Calculated results with some random noise added

monoclinic HfO2 (space group P21/c), C on the O site next to La in place of one Hf atom / approximate HSE06 / transition level above valence band (-1/-2): 3.89 eV
HfZrO4 (space group Pc), nearest-neighbour pair of the Y-on-Hf substitution and F occupying one O site, an ordered alloy / approximate HSE06 (remark: the host may rearrange around Y_Hf(+1)) / Fermi-level-dependent binding energy at the host's own trapped hole's level: -0.29 eV
Ge (space group Fd-3m), K migration by the interstitial mechanism, diamond-cubic, charge +1 / approximate r2SCAN / energy barrier for diffusion (excluding formation) (in all three dimensions): 1.63 eV
4H-SiC, B on Si's site next to Mg on Si's site / approximate HSE06 (remark: B_Si–Mg_Si can rearrange into a lower defect) / binding energy (positive if they attract) (B_Si(0) + Mg_Si(+1) → B_Si–Mg_Si(+1)): 0.67 eV